Surrogate-model predictions for materials that may not exist (not first-principles results):

We ran ML-r2SCAN with HSE06 band edges on TaNi3 on GaP(110) (remark: this method failed a lab check) and found that its Ec − EF at the interface is 1.21 eV. We ran ML-r2SCAN with HSE06 band edges on Ni2Ga3/Cd2SeTe(001) (remark: this method failed a lab check) and found that its Ec − EF at the interface is 0.04 eV. We ran ML-r2SCAN with HSE06 band edges on HfRh3/GaN(0001) (remark: this method failed a lab check) and found that its Ec − EF at the interface is 1.36 eV. When Pt3Pb/Si(110) is calculated with ML-r2SCAN with HSE06 band edges (remark: this method failed a lab check), the Ec − EF at the interface is 0.65 eV. We ran ML-r2SCAN with HSE06 band edges on Rh2Sb/6H-SiC(000-1) (remark: this method failed a lab check) and found that its Ec − EF at the interface is 0.99 eV. When Pt5Ga3 on ZnS(110) is calculated with ML-r2SCAN with HSE06 band edges (remark: this method failed a lab check), the Ec − EF at the interface is 1.60 eV. When YIr2/BAs(001) is calculated with ML-r2SCAN with HSE06 band edges (remark: this method failed a lab check), the Ec − EF at the interface is 1.18 eV. We ran ML-r2SCAN with HSE06 band edges on Au5Sn/CdZnTe2(001) (remark: this method failed a lab check) and found that its Ec − EF at the interface is 0.70 eV. When MgAg/c-BN(001) is calculated with ML-r2SCAN with HSE06 band edges (remark: this method failed a lab check), the Ec − EF at the interface is 2.89 eV. We ran ML-r2SCAN with HSE06 band edges on NbCrN/6H-SiC(000-1) (remark: this method failed a lab check) and found that its Ec − EF at the interface is 1.28 eV. When Er5Ga3/α-Ga2O3(0001) is calculated with ML-r2SCAN with HSE06 band edges (remark: this method failed a lab check; 4f levels left out), the Ec − EF at the interface is -0.12 eV. We ran ML-r2SCAN with HSE06 band edges on TiC/H-terminated diamond(110) (remark: this method failed a lab check) and found that its Ec − EF at the interface is 4.91 eV. We ran ML-r2SCAN with HSE06 band edges on W2B on H-terminated diamond(110) (remark: this method failed a lab check) and found that its Ec − EF at the interface is 4.89 eV. When ScRh/InAlAs2(001) is calculated with ML-r2SCAN with HSE06 band edges (remark: this method failed a lab check), the Ec − EF at the interface is 0.40 eV. When TiNi on α-Ga2O3(0001) is calculated with ML-r2SCAN with HSE06 band edges (remark: this method failed a lab check), the Ec − EF at the interface is 0.00 eV. We ran ML-r2SCAN with HSE06 band edges on TaAl3/Si(100) (remark: this method failed a lab check) and found that its Ec − EF at the interface is 0.37 eV.